Neural-network predictions for materials that may not exist (not calculations)

Calculations on C14H8FeN8 [C2/c] with ML-r²SCAN+rVV10 yield an energy separation to the next valence band of the same spin of 0.00 eV.
Calculations on Zr3Ti3Cr12H4C14 [P-31m] with ML-DFT (r2SCAN) yield an average acoustic velocity of 5.5 km s⁻¹.
With ML-r²SCAN+rVV10, we obtain for AgSnSiSe4 [I-4] a ħω_p (max) of 1.9 eV.
Calculations on Y8SiP4S3 [R-3m] with ML-DFT (r2SCAN) yield a reflectance at a wavelength of 550 nm of 26 %.
Calculations on YV2Zn3Ni2O12 [Im-3] with ML-DFT (r2SCAN) yield a mean-field ordering temperature of 270 K.
With ML-r²SCAN+rVV10, we obtain for the HfO2(101) (tetragonal zirconia structure)–Co(0001) interface (remark: this method failed a lab check) a metal–substrate work of adhesion Wa (not exceeding 2σ_metal) of 1.3 J/m2.
With ML-DFT (r2SCAN), we obtain for VIrAs [Pnma] an energy gain of the FM state over the most stable alternative spin configuration of -169 meV per magnetic atom.
With ML-DFT (r2SCAN), we obtain for MnPd3Zn [Cmcm] a spin polarisation of the current of 35 %.
Calculations on Cr2GaRh3 [P-3m1] with ML-DFT (r2SCAN) yield a reflectivity at the bottom of the spectral dip of 51 %.
With ML-DFT (r2SCAN), we obtain for Mn9Co6Sn7Ge18 [Pm] an imaginary part of the dielectric constant due to interband transitions at 0.75 eV of 34.
With ML-r²SCAN+rVV10 shifted to the HSE06 gap, we obtain for N13H14Br2Ti [C2/c] a lowest photon energy with direct absorption coefficient α_dir ≥ 1 μm⁻¹ of 4.4 eV.
With ML-DFT (r2SCAN), we obtain for BaScBSe4 [P21/c] a F_vib(1000 K) of -399 meV/atom.